Surrogate-model predictions

[ML-predicted r²SCAN+rVV10] cubic LiI (111) with a tetragonal Mo2N (001) overlayer (remark: this method failed a lab check: work of separation): ideal work of separation (W_sep) = 0.63 J/m2
[ML-predicted r²SCAN+rVV10] Fm-3m TaC(100) on Pm-3m TiTc(111): ideal work of separation (W_sep) = 3.6 J/m2
[ML-predicted r²SCAN+rVV10] hexagonal NbAu2 (11-20) with an orthorhombic RuB2 (110) overlayer: ideal work of separation (W_sep) = 4.18 J/m2
[ML-predicted r²SCAN+rVV10] cubic Ta (110) with a tetragonal MoSi2 (001) overlayer: ideal work of separation (W_sep) = 4.75 J/m2
[ML-predicted r²SCAN+rVV10] tetragonal CuInSe2 (110) with a cubic LiZnP (110) overlayer: ideal work of separation (W_sep) = 1.27 J/m2
[ML-predicted r²SCAN+rVV10] P4/mmm TiAl(001) on Pmn21 Te2SO7(010) (remark: this method failed a lab check: work of separation): ideal work of separation (W_sep) = 1.3 J/m2
[ML-predicted r²SCAN+rVV10] interface between Be (0001) and fluorite-type CoSi2 (110) (remark: this method has passed no lab check, and failed one on pairs that react): separation work = 3 J/m2
[ML-predicted r²SCAN+rVV10] cubic CuS2 (110) with a cubic Pd3Sn (100) overlayer: ideal work of separation (W_sep) = 2.27 J/m2
[ML-predicted r²SCAN+rVV10] cubic Ac (100) with a hexagonal Tl (10-10) overlayer: ideal work of separation (W_sep) = 1.48 J/m2
[ML-predicted r²SCAN+rVV10] hexagonal Tc (10-11) with a cubic LaCd (111) overlayer: ideal work of separation (W_sep) = 3.17 J/m2
[ML-predicted r²SCAN+rVV10] orthorhombic LaGaO3 (001) with a cubic ZrW2 (110) overlayer (remark: this method failed a lab check: work of separation): ideal work of separation (W_sep) = 3.11 J/m2
[ML-predicted r²SCAN+rVV10] trigonal Co2AlSi2 (01-11) with a hexagonal Ru (10-11) overlayer: ideal work of separation (W_sep) = 4.65 J/m2
[ML-predicted r²SCAN+rVV10] Fd-3m YIr2(100) on Fd-3m La2Sn2O7(100) (remark: this method failed a lab check: work of separation): ideal work of separation (W_sep) = 3.97 J/m2
[ML-predicted r²SCAN+rVV10] cubic Co2MnSi (110) with an orthorhombic Pd2B (010) overlayer: ideal work of separation (W_sep) = 3.17 J/m2
[ML-predicted r²SCAN+rVV10] cubic Cr (100) with a hexagonal Ta2GaC (0001) overlayer: ideal work of separation (W_sep) = 3.97 J/m2
[ML-predicted r²SCAN+rVV10] monoclinic ZrSe3 (001) with an orthorhombic Y4C5 (010) overlayer (remark: this method failed a lab check: work of separation): ideal work of separation (W_sep) = 1.93 J/m2